Estimated by a model fitted to DFT

| Crystal | Symmetry | Case | Theory | Remark | Result |
|---|---|---|---|---|---|
| tetragonal SnO | P4/nmm | chromium hopping between interstitial positions, tetragonal, q = +1 | ML-predicted DFT (r2SCAN) | - | migration barrier 0.63 eV |
| zinc-blende GaP | - | F(P)–Mnᵢ | surrogate hybrid DFT (HSE06) | - | binding energy (positive if they attract) (Fermi level at the conduction band's bottom) 1.36 eV |
| quartz-type GeO₂ | - | Nb(Ge)–Feᵢ | surrogate hybrid DFT (HSE06) | - | binding energy (positive if they attract) (Fermi level at the host's own trapped hole's level) -1.11 eV |
| monoclinic HfO₂ | P2₁/c | N(O)–Va(O) | estimated hybrid DFT (HSE06) | shallow levels aren't counted | transition level above valence band (+6/+4) 0.9 eV |
| wurtzite AlN | - | Li(Al)–Sr(Al) | ML-hybrid DFT (HSE06) | - | binding energy (positive if they attract) (Fermi level at the valence band's top) 1.2 eV |
| rock-salt MgO | - | Ga(Mg)–Cᵢ | ML-hybrid DFT (HSE06) | - | binding energy (positive if they attract) (between neutral defects) 2.44 eV |
| zinc-blende GaAs | F-43m | Coᵢ–Hᵢ | estimated hybrid DFT (HSE06) | - | binding energy (positive if they attract) (Co_i(+1) + H_i(-1) → Co_i–H_i(0)) 0.87 eV |
| monoclinic ordered Hf₀.₅Zr₀.₅O₂ | Pc | Y(Zr)–Fᵢ, an ordered alloy | ML-hybrid DFT (HSE06) | - | binding energy (positive if they attract) (between neutral defects) 1.04 eV |